# A fitted model's guesses for possibly hypothetical materials

Calculations on the GaAs–BO₀.₆N₀.₆ interface with ML-r²SCAN with hybrid band edges (remark: a learned potential made the glass; this method failed a lab check) yield a CBO (B₁O₀.₆N₀.₆ relative to GaAs) of 3.56 eV. With ML-r²SCAN with hybrid band edges, we obtain for amorphous La0.7Al0.3O1.29N0.14 on SiGe3 (remark: a learned potential made the glass; this method failed a lab check) a CBO (La₀.₇Al₀.₃O₁.₂₉N₀.₁₄ relative to SiGe₃) of 2.26 eV. With ML-r²SCAN with hybrid band edges, we obtain for the 4H-SiC–Y₀.₆Ge₀.₄O₁.₂₄N₀.₃₁ interface (remark: a learned potential made the glass; this method failed a lab check) a CBO (Y₀.₆Ge₀.₄O₁.₂₄N₀.₃₁ relative to 4H-SiC) of 0.11 eV. Calculations on the 4H-SiC–GaSmO₃ interface with ML-r²SCAN with hybrid band edges (remark: a learned potential made the glass; this method failed a lab check; 4f levels left out) yield a CBO (GaSmO₃ relative to 4H-SiC) of -0.23 eV. With ML-r²SCAN with hybrid band edges, we obtain for the InP–Si₀.₈Sc₀.₂O₁.₉ interface (remark: a learned potential made the glass; this method failed a lab check) a CBO (Si₀.₈Sc₀.₂O₁.₉ relative to InP) of 4.17 eV. With ML-r²SCAN with hybrid band edges, we obtain for amorphous Hf0.6Al0.4O1.8 on Ga2AsP (remark: a learned potential made the glass; this method failed a lab check) a CBO (Hf₀.₆Al₀.₄O₁.₈ relative to Ga₂AsP) of 1.89 eV. With ML-r²SCAN with hybrid band edges, we obtain for the InGaAs₂–Zr₀.₉Be₀.₁O₁.₉ interface (remark: a learned potential made the glass; this method failed a lab check) a CBO (Zr₀.₉Be₀.₁O₁.₉ relative to InGaAs₂) of 2.38 eV. With ML-r²SCAN with hybrid band edges, we obtain for amorphous Ta0.9Be0.1O2.35 on GaN (remark: a learned potential made the glass; this method failed a lab check) a CBO (Ta₀.₉Be₀.₁O₂.₃₅ relative to GaN) of 1.28 eV. With ML-r²SCAN with hybrid band edges, we obtain for the 4H-SiC–Hf₀.₉Si₀.₁O₂ interface (remark: a learned potential made the glass; this method failed a lab check) a CBO (Hf₀.₉Si₀.₁O₂ relative to 4H-SiC) of 1.08 eV. Calculations on the 1L WS₂–CaMgO₂ interface with ML-r²SCAN with hybrid band edges (remark: a learned potential made the glass; this method failed a lab check) yield a CBO (CaMgO₂ relative to WS₂) of 2.86 eV. Calculations on amorphous Hf0.6Zr0.4O2 on monolayer WSe2 with ML-r²SCAN with hybrid band edges (remark: a learned potential made the glass; this method failed a lab check) yield a CBO (Hf₀.₆Zr₀.₄O₂ relative to WSe₂) of 1.31 eV. Calculations on the 4H-SiC–Ge₀.₅Ta₀.₅O₁.₃₇N₀.₅₉ interface with ML-r²SCAN with hybrid band edges (remark: a learned potential made the glass; this method failed a lab check) yield a CBO (Ge₀.₅Ta₀.₅O₁.₃₇N₀.₅₉ relative to 4H-SiC) of 0.13 eV. Calculations on the GaN–Ho₀.₆Si₀.₄O₁.₇ interface with ML-r²SCAN with hybrid band edges (remark: a learned potential made the glass; this method failed a lab check; 4f levels left out) yield a CBO (Ho₀.₆Si₀.₄O₁.₇ relative to GaN) of 2.53 eV. With ML-r²SCAN with hybrid band edges, we obtain for the 1L WS₂–Pr₂Si₂O₇ interface (remark: a learned potential made the glass; this method failed a lab check; 4f levels left out) a CBO (Pr₂Si₂O₇ relative to WS₂) of 2.85 eV. Calculations on amorphous Sc0.6Zr0.4O1.7 on InAlAs2 with ML-r²SCAN with hybrid band edges (remark: a learned potential made the glass; this method failed a lab check) yield a CBO (Sc₀.₆Zr₀.₄O₁.₇ relative to InAlAs₂) of 1.61 eV. With ML-r²SCAN with hybrid band edges, we obtain for the Si–Mg₀.₅Si₀.₅O₁.₀₉N₀.₂₇ interface (remark: a learned potential made the glass; this method failed a lab check) a CBO (Mg₀.₅Si₀.₅O₁.₀₉N₀.₂₇ relative to Si) of 1.90 eV. Calculations on the GaN–Zn₀.₈B₀.₂O₁.₁ interface with ML-r²SCAN with hybrid band edges (remark: a learned potential made the glass; this method failed a lab check) yield a CBO (Zn₀.₈B₀.₂O₁.₁ relative to GaN) of 0.25 eV. Calculations on amorphous Lu0.9Y0.1O1.09N0.27 on 4H-SiC with ML-r²SCAN with hybrid band edges (remark: a learned potential made the glass; this method failed a lab check) yield a CBO (Lu₀.₉Y₀.₁O₁.₀₉N₀.₂₇ relative to 4H-SiC) of -0.20 eV. Calculations on the 1L WSe₂–Ir₀.₆B₀.₄O₁.₈ interface with ML-r²SCAN with hybrid band edges (remark: a learned potential made the glass; this method failed a lab check) yield a CBO (Ir₀.₆B₀.₄O₁.₈ relative to WSe₂) of 0.31 eV. With ML-r²SCAN with hybrid band edges, we obtain for the InGaAs₂–Ta₀.₈Si₀.₂O₂.₀₆N₀.₂₃ interface (remark: a learned potential made the glass; this method failed a lab check) a CBO (Ta₀.₈Si₀.₂O₂.₀₆N₀.₂₃ relative to InGaAs₂) of 2.00 eV. Calculations on the Ga₂AsSb–Si₀.₉Hf₀.₁O₂ interface with ML-r²SCAN with hybrid band edges (remark: a learned potential made the glass; this method failed a lab check) yield a CBO (Si₀.₉Hf₀.₁O₂ relative to Ga₂AsSb) of 4.12 eV. Calculations on the Si–B₀.₅Ti₀.₅O₁.₀₇N₀.₄₆ interface with ML-r²SCAN with hybrid band edges (remark: a learned potential made the glass; this method failed a lab check) yield a CBO (B₀.₅Ti₀.₅O₁.₀₇N₀.₄₆ relative to Si) of 0.49 eV. With ML-r²SCAN with hybrid band edges, we obtain for the 4H-SiC–TbLaO₃ interface (remark: a learned potential made the glass; this method failed a lab check; 4f levels left out) a CBO (TbLaO₃ relative to 4H-SiC) of -0.08 eV. With ML-r²SCAN with hybrid band edges, we obtain for the 4H-SiC–Ga₀.₅Ti₀.₅O₁.₅N₀.₁₇ interface (remark: a learned potential made the glass; this method failed a lab check) a CBO (Ga₀.₅Ti₀.₅O₁.₅N₀.₁₇ relative to 4H-SiC) of -0.17 eV.